Estimated by a model fitted to DFT

ML-estimated r2SCAN+rVV10 run on I4/mmm In(001) on Pnnm NiSb2(101) finished: work per unit area to separate the interface into two free surfaces = 1.24 J m-2